Estimates, from a fitted model

Columns: ML-estimated lattice parameter c [angstroms]; ML-estimated atomic volume Ω [Å³/atom]; ML-estimated thermal conductivity [W/(m K)]; ML-estimated heat of formation [eV/atom]; ML-estimated melting point [K]
Mo2PbO8 (P31m, no. 157), 6.10 14.99 1.97 -1.63 968
I4/mmm EuCdBi2, 12.01 29.8 11.7 -0.59 980
Si5Rh6B2 (P-62m, no. 189), 4.665 12.52 24.3 -0.65 1697
P63/mmc Ta3AlO2, 11.73 13.26 6.2 -1.52 2178
YGe6 (P4/nbm, no. 125), 8.25 20.0 15.4 -0.25 875
I41/amd SmV2SbS8, 11.79 22.6 1.17 -1.00 1213
BaEuAlCuO5 (P4mm, no. 99), 7.93 12.73 4.22 -2.81 1749
R3m ScNbNi1.85Sn2Pd0.15, 13.37 18.25 5.7 -0.61 1558
MnInPt5 (P4/mmm, no. 123), 6.89 15.52 24.6 -0.45 1687
C6H4Br5Y2S4 (R-3, no. 148), 12.26 21.3 1.73 -0.58 603
P4/nmm HoLaTe, 13.35 30.9 6.9 -1.17 1940
BaRhAs (P63/mmc, no. 194), 8.78 24.7 7.5 -0.94 1558
I4/mmm Ta2AlCu2Se2O4, 15.55 14.00 1.68 -1.82 1564
I2SnC (P63/mmc, no. 194), 10.45 31.2 1.06 0.03 669
P-421m Sm2Si2.5Al0.21O3.79N3.5, 5.68 13.02 3.73 -2.52 1889
P4/mmm RbAgSi2, 8.30 32.6 2.27 0.11 864
Cs2BaPt2C8O8 (P4/mmm, no. 123), 8.87 19.93 2.09 -1.10 995
dipotassium diselenide (KSe) (P-62m, no. 189), 6.39 35.1 1.12 -1.10 894
Ti2.96Fe0.98Si0.0594N0.0006 (P63/mmc, no. 194), 6.90 15.31 7.6 -0.18 1525
Co5CuSi3 (P63/mcm, no. 193), 5.91 11.30 14.3 -0.41 1443
TiMnGe (P-62m, no. 189), 3.829 14.65 6.9 -0.56 1672
I4/mcm Fe4RhAsB2, 8.67 10.58 9.1 -0.26 1553
LiO2P (I-42d, no. 122), 6.17 12.18 4.66 -2.33 829
SmGaSi (P-62m, no. 189), 8.75 20.4 3.23 -0.71 1631